Neural-network predictions (not first-principles results).

At the ML-HSE06 + spin-orbit coupling level, Hg0.1875Zn0.8125S0.25Se0.75/Si0.75Ge0.25 on Si(110) (remark: this method failed a lab check) shows a hole barrier from the first layer into the second of -0.60 eV.
According to ML-HSE06 + spin-orbit coupling, the In0.1875Al0.8125As0.125Sb0.875–In0.3125Ga0.6875Sb heterointerface, (001) orientation, at the in-plane lattice constant of InP0.75Sb0.25 (remark: this method failed a lab check) has a hole barrier from the first layer into the second of -0.50 eV.
At the ML-HSE06 + spin-orbit coupling level, In0.8125Ga0.1875As0.375P0.625/In0.5Al0.25Ga0.25As0.3125P0.6875 on GaAs(001) (remark: this method failed a lab check) shows a hole barrier from the first layer into the second of 0.29 eV.
At the ML-HSE06 + spin-orbit coupling level, the In0.125Ga0.875As0.375Sb0.625–In0.3125Al0.0625Ga0.625As0.8125P0.1875 heterointerface, (110) orientation, at the in-plane lattice constant of AlAs0.25Sb0.75 (remark: this method failed a lab check) shows a hole barrier from the first layer into the second of 0.37 eV.